At the ML-r²SCAN+rVV10 level, the copper(111)/single-layer WSSe (S side down) contact shows an unrelaxed interfacial cleavage energy of 0.8 J m⁻².
According to ML-r²SCAN+rVV10, monolayer Bi2Te3 on TiN(110) has an unrelaxed interfacial cleavage energy of 1.4 J m⁻².
According to ML-r²SCAN+rVV10, the zirconium carbide (100)/single-layer palladium disulfide contact has an unrelaxed interfacial cleavage energy of 0.8 J m⁻².
At the ML-r²SCAN+rVV10 level, the Nb2CS2/single-layer WSi2N4 contact shows an unrelaxed interfacial cleavage energy of 0.3 J m⁻².
At the ML-r²SCAN+rVV10 level, the rhodium(110)/single-layer gallium telluride contact shows an unrelaxed interfacial cleavage energy of 1.7 J m⁻².
At the ML-r²SCAN+rVV10 level, the graphite/single-layer molybdenum disulfide contact shows an unrelaxed interfacial cleavage energy of 0.3 J m⁻².
According to ML-r²SCAN+rVV10, the tungsten disilicide (110)/single-layer molybdenum disulfide contact has an unrelaxed interfacial cleavage energy of 0.9 J m⁻².
According to ML-r²SCAN+rVV10, the palladium(111)/single-layer palladium diselenide contact has an unrelaxed interfacial cleavage energy of 1.8 J m⁻².